Values estimated by a neural network (not simulated directly)

When SrIrGa (P-4m2) is calculated with ML-r2SCAN meta-GGA, the free-carrier plasma frequency is 2.54 eV.

When TaAlV3CoCu5 (F-43m) is calculated with ML-r2SCAN meta-GGA, the free-carrier plasma frequency is 2.16 eV.

When Y4CoZn8 (Pmm2) is calculated with ML-r2SCAN meta-GGA, the free-carrier plasma frequency is 2.93 eV.

We ran ML-r2SCAN meta-GGA on La7Hf (Fm-3m) and found that its free-carrier plasma frequency is 3.43 eV.